Estimates, from a fitted model

# ML-estimated E_g [eV]; ML-estimated highest phonon frequency [cm⁻¹]; ML-estimated microhardness [GPa]
Cs0.2Mg0.8Ce2CuSe4 1.74 262 3.00
TlBi2S4Cl 1.28 323 0.86
Rb2Tl3 0.33 130 0.68
CePd2Se6 0.77 250 2.37
GeAs0.01O0.99 2.17 620 3.63
ZrZnN2 2.52 691 11.1
C4H2PO3 4.22 3398 2.08
PrAgS2 [R-3m] 2.14 264 1.59
Hf0.8Ge0.2Se2 [P-3m1] 0.95 253 2.55
SmZn1.32Cd1.68As3 0.59 219 3.21
Ca2.92Sr0.08AsN 1.49 405 5.1
RbDyZnS3 3.27 338 2.21
Ag0.94K0.06InTe2 1.00 173 1.07
SmPS 1.33 373 4.66
GaP0.97As0.03 [F-43m] 2.23 377 8.9
Y4Nb2S11 [P-1] 1.55 420 3.31